Estimated by a model fitted to DFT

ML-r²SCAN+rVV10 predicts that Fm-3m Th(110) on Ia-3 Sc<sub>2</sub>O<sub>3</sub>(110) (remark: this method failed a lab check: work of separation) has a work of separation W<sub>sep</sub> of 2.15 J/m2. ML-r²SCAN+rVV10 predicts that Pm-3m HoMg(100) on Fd-3m LaRh<sub>2</sub>(100) has a work of separation W<sub>sep</sub> of 3.31 J/m2.